These calculated values have been blurred a little, so none is exact

At the approximate r2SCAN level, the interstitial Ta atom [+5] in HfO2 (space group P21/c) (monoclinic) shows a migration barrier (along [1 0 1]) of 2.82 eV. According to approximate HSE06, a complex of one Ge atom in place of a host Ga atom and C occupying one Ga site at nearest-neighbour separation in wurtzite GaN has a binding energy (positive if they attract) (between neutral defects) of 0.11 eV. At the approximate HSE06 level, a F atom at an interstitial site beside substitutional C on the O sublattice in m-ZrO2 (remark: C_O–F_i(0) can rearrange into a lower defect; the host may rearrange around C_O–F_i(0); C_O–F_i can rearrange into a lower defect; the host may rearrange around F_i(0); F_i can rearrange into a lower defect) shows a binding energy (positive if they attract) (between neutral defects) of 3.78 eV. At the approximate HSE06 level, Au at a Si site next to a B_Si substitution in diamond cubic Si shows a E(-1/-2) − E_VBM of 0.73 eV. According to approximate HSE06, N on O's site in α-Al2O3 has a +3/+2 thermodynamic level (from VBM) of 1.03 eV. According to approximate r2SCAN, interstitial In atoms in charge state +1 in fluorite CaF2 (remark: r2SCAN's barrier changed by -0.34 eV from the smaller supercell to the larger, so it may not be converged in the cell's size) has a rate-limiting migration barrier (in all three dimensions) of 2.2 eV. According to approximate r2SCAN, diffusing Fe interstitials in the 0 charge state in 4H-SiC (unpaired electrons: 2) has a migration barrier (within the (0 0 1) plane) of 2.16 eV. According to approximate r2SCAN, the 0 state of diffusing S interstitials in SiO2 (space group P3221) (α-quartz) has a long-range migration barrier (along [0 0 1]) of 0.74 eV. According to approximate HSE06, a vacancy of O next to a vacancy of Zr in HfZrO4 (space group Pc) (an ordered alloy) has a depth of the -2/-3 level below the CBM of 0.49 eV.